Output of a DFT surrogate for materials that may not exist (not simulated directly).

## Se3Tb2 in P4_2/mnm, Tb vacancy defect, in the growth limit that most favours this defect
ML-r²SCAN with HSE06 band edges results
remark: further charges may be stable
formation energy with the Fermi level at midgap: 1.72 eV

## ML arsenene on a rhenium(10-10) electrode
ML-r²SCAN+rVV10 results
unrelaxed interfacial cleavage energy: 3.56 J/m²

## amorphous SiO2/HfO2 with an oxide layer of 75% Ra and 25% Mg
ML-r2SCAN meta-GGA results
remark: a learned potential made the glass; this method failed a lab check; the HfO2 is largely crystalline
threshold voltage shift ΔV_th: -0.997 V

## Br2Ir3Se2Te4 in P3m1
ML-r2SCAN meta-GGA results
bulk modulus B: 32.7 GPa

## P4/mmm MnGa(101) on P-3m1 TiTe2(0001), fit 2
ML-r²SCAN+rVV10 results
remark: this method failed a lab check
ideal work of separation (W_sep): 0.87 J/m²

## Y in Mo at 700 K
ML-r2SCAN meta-GGA results
grain-boundary segregation free energy ΔG_seg: -1.43 eV

## Al0.64Si0.2Lu0.16O1.6 glass
ML-r²SCAN+rVV10 results
remark: a learned potential made the glass
ΔE_form: -3.25 eV/atom

## (001) O5P2 surface in Pmmn
ML-r²SCAN+rVV10 results
ionization potential (IP): 9.69 eV

## cubic sodium bromide (100)/cubic yttrium nitride (100) junction
ML-r²SCAN+rVV10 with HSE06 band edges results
valence band discontinuity ΔE_v (positive if higher in NaBr): -3.03 eV

## Ba2GdNbO6 in P-62c
ML-r2SCAN meta-GGA results
heat of formation: -3.31 eV/atom

## crystalline Hf3TaN4/amorphous hafnium oxide, with 4.5 O/nm² at the interface
ML-r2SCAN meta-GGA results
remark: a learned potential made the glass; this method failed a lab check
effective metal work function: 3.97 eV

## (11-21) Ba2Rh12Si7 surface in P-6
ML-r2SCAN meta-GGA results
WF: 3.80 eV

## Co in P6_3/mmc, dilute-limit Cr incorporation
ML-r2SCAN meta-GGA results
E_sol relative to the pure solute element: 0.31 eV

## C6H12N2O3 in P-1
ML-r²SCAN+rVV10 results
electron effective mass: 5.6 m_e

## SbAuO2 in C2/m
ML-HSE06 hybrid DFT results
estimated band gap: 1.06 eV

## Ta0.66Hf0.17Al0.17O2.245 glass
ML-r²SCAN with HSE06's shift results
remark: a learned potential made the glass; this method failed a lab check
estimated E_Tauc: 4.79 eV

## C26H30Co2P16O6 in P-1
ML-HSE06 hybrid DFT results
estimated band gap: 2.75 eV

## Al0.71Y0.21Lu0.08O1.5 glass
ML-r²SCAN+rVV10 results
remark: a learned potential made the glass
mass density (ρ): 4.21 g/cc

## hexagonal tantalum diboride (0001)/orthorhombic AlInN2(100) [wurtzite (11-20)] Schottky contact
ML-r²SCAN+rVV10 with HSE06 band edges results
remark: this method failed a lab check
n-type barrier height: 0.17 eV

## LuTaO4 in I41/a, Zr on Lu's site, in the growth that favours it most
ML-r²SCAN with HSE06 band edges results
remark: further charges may be stable
formation energy with the Fermi level at midgap: -1.16 eV

## CuK4O7Si2 in P-1
ML-r2SCAN meta-GGA results
remark: without LO-TO splitting
maximum zone-center phonon frequency (no LO-TO splitting): 1013 cm-1

## Mo2O12Pd3Ru in Cmcm
ML-r2SCAN meta-GGA results
bulk modulus B: 181 GPa

## amorphous Sm0.9Ti0.1O0.94N0.4 on Si3Ge
ML-r²SCAN with hybrid band edges results
remark: a learned potential made the glass; this method failed a lab check; 4f levels left out
conduction band discontinuity ΔE_c (positive if higher in Sm0.9Ti0.1O0.94N0.4): 1.22 eV

## Sn0.47In0.37Ga0.16O1.735 glass
ML-r²SCAN+rVV10 results
remark: a learned potential made the glass
E-modulus: 120 GPa